Predictions of a model fitted to DFT for materials that may not exist.

1. tetragonal Ti₂VNi₉ [P4/mmm]: ML-DFT-r2SCAN predicted band gap with spin-orbit coupling 0.00 eV